* FeGaF6 (R-3, #148): ML-PBEsol+U (remark: without LO-TO splitting) highest zone-center phonon frequency 610 cm-1